ML estimates (not simulated directly)

| crystal | space group | case | method | result |
|---|---|---|---|---|
| Bi6GeTe10 | R-3m | at 300 K | ML-r2SCAN+rVV10 | phonon thermal conductivity of the isotopically pure crystal 1.14 W/m-K |
| BeAl₂ThN₄ | I4̄2m, tetragonal | at 300 K | ML-r²SCAN | phonon thermal conductivity of the isotopically pure crystal 12.5 W/m-K |
| AgMg₂AsTe₄ | I4̄, tetragonal | temperature: 300 | ML-r²SCAN | lattice contribution to the thermal conductivity at 300 K (directional average, single isotope per element, r2SCAN + BTE) 1.21 W/m-K |
| Ca₂V₃O₈ | P6₃, hexagonal | at 300 K | ML-r2SCAN+U | phonon thermal conductivity of the isotopically pure crystal 2.94 W/m-K |
| LiFeO₂ | Pmmn, orthorhombic | at 300 K | ML-r2SCAN+U | phonon thermal conductivity of the isotopically pure crystal 6.8 W/m-K |
| YBeGaSe₄ | P4₁2₁2, tetragonal | at 300 K | ML-r²SCAN | phonon thermal conductivity of the isotopically pure crystal 2.91 W/m-K |
| BiAs₄S₉I₃Cl₄ | P222₁, orthorhombic | at 300 K | ML-r2SCAN+rVV10 | phonon thermal conductivity of the isotopically pure crystal 0.36 W/m-K |
| Pd₂HfO₆ | Pbcn, orthorhombic | at 300 K | ML-r²SCAN | phonon thermal conductivity of the isotopically pure crystal 14.4 W/m-K |
| SrCaAuP | F4̄3m, cubic | at 300 K | ML-r²SCAN | phonon thermal conductivity of the isotopically pure crystal 1.15 W/m-K |
| K₂NaGaO₃ | Cmme, orthorhombic | at 300 K | ML-r²SCAN | phonon thermal conductivity of the isotopically pure crystal 2.16 W/m-K |
| SnSi3O8 | P3221 | at 300 K | ML-r²SCAN | phonon thermal conductivity of the isotopically pure crystal 2.45 W/m-K |
| Ca2PrNbO6 | P-43n | at 300 K | ML-r²SCAN | phonon thermal conductivity of the isotopically pure crystal 2.13 W/m-K |
| Ho(OH)₂F | P2₁/m, monoclinic | at 300 K | ML-r2SCAN+rVV10 | phonon thermal conductivity of the isotopically pure crystal 5.9 W/m-K |
| CaMgBiI | R-3m | at 300 K | ML-r2SCAN+rVV10 | phonon thermal conductivity of the isotopically pure crystal 1.90 W/m-K |
| Zn₂Ge₂As₃P | C2, monoclinic | at 300 K | ML-r2SCAN+rVV10 | phonon thermal conductivity of the isotopically pure crystal 21.3 W/m-K |
| Mg₃Mn₂Zn₁₀S₁₅ | Cmce, orthorhombic | at 300 K | ML-r2SCAN+rVV10 | phonon thermal conductivity of the isotopically pure crystal 10.5 W/m-K |
| Ba2Al2Se5 | P21/c | - | ML-r²SCAN | lattice contribution to the thermal conductivity at 300 K (directional average, single isotope per element, r2SCAN + BTE) 0.76 W/m-K |
| double perovskite Sr₂YNbO₆ | - | at 300 K | ML-r²SCAN | phonon thermal conductivity of the isotopically pure crystal 2.86 W/m-K |
| TlNi₁₅AlSi₇O₃₂ | Cm, monoclinic | at 300 K | ML-r2SCAN+U | phonon thermal conductivity of the isotopically pure crystal 12.2 W/m-K |
| BaGa₂Se₂S₂ | Cccm, orthorhombic | at 300 K | ML-r2SCAN+rVV10 | phonon thermal conductivity of the isotopically pure crystal 3.16 W/m-K |
| TiP₂Se₆ | R3, rhombohedral | at 300 K | ML-r2SCAN+rVV10 | phonon thermal conductivity of the isotopically pure crystal 3.6 W/m-K |
| BaSO4 | Cmcm | - | ML-r²SCAN | lattice contribution to the thermal conductivity at 300 K (directional average, single isotope per element, r2SCAN + BTE) 1.66 W/m-K |
| SrMnSnO₄ | P312, trigonal | at 300 K | ML-r2SCAN+U | phonon thermal conductivity of the isotopically pure crystal 4.8 W/m-K |
| Mn₃Al₂Zn₄B₂O₁₃ | P1̄, triclinic | at 300 K | ML-r2SCAN+U | phonon thermal conductivity of the isotopically pure crystal 8.7 W/m-K |
| InGaF4 | C2/c | at 300 K | ML-r2SCAN+rVV10 | phonon thermal conductivity of the isotopically pure crystal 1.40 W/m-K |
| Mg₃GaN₃ | Pnma, orthorhombic | temperature: 300 | ML-r²SCAN | lattice contribution to the thermal conductivity at 300 K (directional average, single isotope per element, r2SCAN + BTE) 6.4 W/m-K |
| MgBe₉CdTe₁₁ | R3, rhombohedral | temperature: 300 | ML-r²SCAN | lattice contribution to the thermal conductivity at 300 K (directional average, single isotope per element, r2SCAN + BTE) 12.8 W/m-K |
| Li₅Be₃VO₈ | Imm2, orthorhombic | at 300 K | ML-r²SCAN | phonon thermal conductivity of the isotopically pure crystal 17.8 W/m-K |
| Ca₄PdO₆ | Fm3̄m, cubic | at 300 K | ML-r²SCAN | phonon thermal conductivity of the isotopically pure crystal 8.3 W/m-K |
| LiZr₆ReSi₂O₂₀ | R3̄, rhombohedral | temperature: 300 | ML-r²SCAN | lattice contribution to the thermal conductivity at 300 K (directional average, single isotope per element, r2SCAN + BTE) 2.38 W/m-K |
| Ga₂Te₂S | Cc, monoclinic | at 300 K | ML-r2SCAN+rVV10 | phonon thermal conductivity of the isotopically pure crystal 3.4 W/m-K |
| Ba₂MgH₆ | P6̄m2, hexagonal | temperature: 300 | ML-r2SCAN+rVV10 | lattice contribution to the thermal conductivity at 300 K (directional average, single isotope per element, r2SCAN + BTE) 6.0 W/m-K |